monoclinic Mg1 P1 Te3 [P21/c], neutral Mg vacancy (V_Mg), Mg-rich | ML-r2SCAN+rVV10 | formation energy: 3.66 eV
Tc34Cr2O37 [Amm2], neutral O vacancy, O-rich | ML-DFT-r2SCAN | formation energy: 3.15 eV
interface of AgNbO3 with KTaO3 (substrate: LSAT(001)) | an ML model of a dielectric-dependent hybrid+SOC (remark: this method failed a lab check) | electron barrier from the first layer into the second: 0.65 eV
YBO2Se [Cmc21], Cl on O's site, in the growth that favours it most | ML-r2SCAN with HSE06 band edges (remark: further charges may be stable) | formation energy with Fermi level in mid gap: 2.49 eV
monoclinic Ba2 Hg1 In3 [Cm] | ML-DFT-r2SCAN | formation energy: -0.61 eV/atom
interface of In0.125Al0.375Ga0.5N with In0.3125Al0.1875Ga0.5N (substrate: GaN(0001)) | ML-HSE06+SOC (remark: this method failed a lab check) | electron barrier from the first layer into the second: -0.66 eV
orthorhombic B1 F1 Hg2 N2 [Pnma], F vacancy (V_F) | ML-DD-RSH-CAM (remark: further charges may be stable) | transition level above valence band (0/-1): 3.34 eV
MgTe [F-43m], Cr on Te's site | ML-DD-RSH-CAM (remark: further charges may be stable) | transition level above valence band (0/-1): 2.09 eV
BiGaO3/KTaO3 on SrSnO3(001) | an ML model of a dielectric-dependent hybrid+SOC (remark: this method failed a lab check) | hole barrier from the first layer into the second: 0.76 eV
POCl2F [P21/c], (10-3) surface | ML-r2SCAN+rVV10 | surface energy: 0.11 J/m2
non-crystalline (SiO2)0.646(B2O3)0.203(Al2O3)0.063(MgO)0.089 | ML-r2SCAN+rVV10 (remark: a learned potential made the glass) | Young's modulus: 55 GPa
CrBaCl4 [C2/c] | ML-r2SCAN+U | hole mass: 17.3 m_e
Ca5Mg2Ga2 [C2/m], (510) surface | ML-DFT-r2SCAN | surface energy: 0.62 J/m2
tetragonal Au5 Mn1 Zn4 [P4/mmm] | ML-DFT-r2SCAN | plasma frequency: 7.47 eV
Bi(0001) coating on Li3PO4(110) (lithiophosphate type) | ML-r2SCAN+rVV10 (remark: this method failed a lab check) | work of separation: 0.21 J/m²
tetragonal Ca1 Sn2 Te3 [I4/mmm], at 300 K | ML-r2SCAN+rVV10 | isotopically pure lattice thermal conductivity: 1.69 W/(m K)